amorphous Si$_{0.8}$W$_{0.2}$O$_{2.2}$; ML-r²SCAN+rVV10 (remark: a learned potential made the glass); mean number of nearest neighbours around a cation 4.23